Approximate values from a learned model for possibly hypothetical materials (not calculations):

Formula, Space group, System, Functional, Migration energy barrier [eV]
BaLa2Se4, No. 63, "interstitial Se (Se_{i}) diffusion, path: the easiest", ML-r2SCAN+rVV10 on a learned potential's paths, 0.4